Output of a DFT surrogate for known or invented materials

Q: What does ML-r2SCAN shifted to the HSE06 gap give for Li6 N4 Zn1 (No. 137)?
A: The ordinary refractive index at 589 nm is 2.4.

Q: What does ML-r2SCAN+rVV10 shifted to the HSE06 gap give for K1 La1 Te2 (No. 166)?
A: The ordinary refractive index at 589 nm is 2.8.

Q: What does ML-r2SCAN shifted to the HSE06 gap give for Ag1 Au31 S16 (No. 166)?
A: The ordinary refractive index at 589 nm is 3.1.

Q: What does ML-r2SCAN shifted to the HSE06 gap + SOC give for Cd1 O2 Sn1 (No. 176)?
A: The ordinary refractive index at 589 nm is 2.4.